Properties predicted by machine learning for known or invented materials

* orthorhombic La₂Rh₄Zn₃ (Cmce): ML-r²SCAN predicted electronic band gap 0.00 eV
* Sr(111) on a β-silicon nitride-structured Si₃N₄(101̄0) substrate: ML-r²SCAN+rVV10 with HSE06 band edges ΦBn 3.12 eV
* SnIr2Si (Fm-3m), (331) surface: ML-r²SCAN surface formation energy 0.53 J/m²
* Al₀.₂₉Ge₀.₃₃Sb₀.₀₄Se₀.₃₄ glass: ML-r²SCAN with HSE06's shift (remark: a learned potential made the glass; this method failed a lab check) predicted Eg (Tauc) 1.28 eV
* RbCl(110) (Fm3̄m) grown on InS(010) (Pnnm): ML-r²SCAN+rVV10 with HSE06 band edges valence band offset of RbCl with respect to InS -2.42 eV
* cubic ErIrBe₄ (F4̄3m): ML-r²SCAN average electron effective mass 0.68 m_0
* rhombohedral K₃La₂Tl₅CdF₁₆ (R3̄m): ML-r²SCAN static dielectric constant ε0 14.8
* CrB/GaP(001) Schottky junction: ML-r²SCAN interface energy 2.04 J/m²